A fitted model's guesses for known or invented materials (not calculations):

1. NdCd(110)/CdF2(111) interface: ML-r2SCAN+rVV10 with HSE06 band edges (remark: this method failed a lab check; 4f levels left out) electron barrier height 0.1 eV
2. amorphous Y51Sb49 oxide: ML-DFT-r2SCAN (remark: a learned potential made the glass) estimated band gap (tail states included) 3.2 eV
3. C10Cu5Ga3Nb20Ni2 (space group No. 12): ML-DFT-HSE06 estimated bandgap energy 0.0 eV
4. CuInSbTe (space group R3m): ML-DD-r2SCANH with spin-orbit coupling estimated bandgap energy 0.2 eV
5. B2Ga2Mn2O11Sm (101) (space group No. 2), from the bulk band edges: ML-DFT-HSE06 (remark: 4f levels left out) ionization potential (IP) 7.2 eV
6. Be15Bi4S3Te18 (space group No. 11): ML-DFT-r2SCAN electronic part of the relative permittivity at the r²SCAN level 9
7. InLuO3 (11-20) (space group No. 185): ML-r2SCAN+rVV10 surface energy per unit area 1.2 J m⁻²
8. BaFe16O28Sr3 (space group No. 163), Y dopant on a Ba site (Y_Ba), in the growth environment that most promotes this defect: ML-r2SCAN with HSE06 band edges (remark: further charges may be stable) energy of defect formation with the Fermi level at the gap centre 1.3 eV
9. Cr4K3Li4O12Sb (space group No. 81): ML-r2SCAN+U (remark: without LO-TO splitting) highest phonon wavenumber at q = 0 (without LO–TO splitting) 748 cm⁻¹
10. Ca9Ga3Pd5Sc2Zn7 (space group No. 187): ML-DFT-r2SCAN estimated bandgap energy 0.0 eV
11. BaMg2Sn2 (space group P4/nmm): ML-r2SCAN, quasi-harmonic to first order αV/3 at 300 K (r2SCAN) 17 ×10⁻⁶ K⁻¹
12. amorphous silicon aluminum niobium oxynitride (Al/(Si+Al+Nb) = 0.22, Nb/(Si+Al+Nb) = 0.1, N/(N+O) = 0.72): ML-DFT-r2SCAN (remark: a learned potential made the glass) ε(0) 10
13. GaN channel with an a-Dy0.9Er0.1O1.5 dielectric: ML-r2SCAN with hybrid band edges (remark: a learned potential made the glass; this method failed a lab check; 4f levels left out) electron injection barrier 1.2 eV
14. Ca4Cu2O7 (space group No. 14): ML-DFT-r2SCAN orientation-averaged linear expansion coefficient α(300 K) 12 ×10⁻⁶ K⁻¹
15. Pnma PbBr2(001) on Fm-3m GeTe(111): ML-r2SCAN+rVV10 with HSE06 band edges valence band discontinuity ΔEv (positive if higher in PbBr2) -2.6 eV
16. BP (space group No. 216), Hf dopant on a P site (Hf_P): an ML model of the study of a defect (r2SCAN, against HSE06's band edges) (remark: further charges may be stable) ΔHf of the defect at EF = E_VBM + Eg/2 in its most favorable growth limit 5.2 eV
17. BaCaO4 (space group No. 12): ML-DFT-HSE06 high-frequency dielectric constant 3.1
18. 1L-GaTe contacted by HfN(100): ML-r2SCAN+rVV10 unrelaxed W_sep 1.2 J m⁻²
19. Sn (space group No. 141), dilute solid solution of nickel: ML-DFT-r2SCAN solution energy referenced to the solute's elemental chemical potential 0.6 eV
20. V8SiP3 (space group P-62m): ML-DFT-r2SCAN resistivity ρ at 300 K 108 μΩ·cm
21. Ag2Ho2Ni2Sr8Zn7 (space group No. 107): ML-DFT-r2SCAN enthalpy of formation -0.2 eV/atom
22. monolayer MoSi2N4 on Ta(110): ML-r2SCAN+rVV10 unrelaxed W_sep 0.3 J m⁻²
23. MgMn2O6Sn (10-14) (space group No. 148), from the bulk band edges: ML-DFT-r2SCAN ionization potential (IP) 6.1 eV
24. Ba3Pt2Ag4 (space group C2/m): ML-DFT-r2SCAN shear modulus 18 GPa